| Crystal | Space group | Method | Effective hole mass [m₀] |
|---|---|---|---|
| C2H7AgN6O | #14 | ML-r2SCAN+rVV10 | 4 |